Machine-learning estimates, not calculations

Lu on Hf's site next to Lu on Hf's site in HfO2 [Pca21] was studied in surrogate hybrid DFT (HSE06) (remark: shallow levels aren't counted), where its E$_c$ − ε(1+/0) equals 5.61 eV.